Formula	Space group	Method	Result
Sn2AsH4C2O7F2	#14	ML-r2SCAN+rVV10	electron density of states mass 8.7 m_e
Be11Pd2Mn3	#221	ML-r2SCAN meta-GGA	magnetisation 0.587 T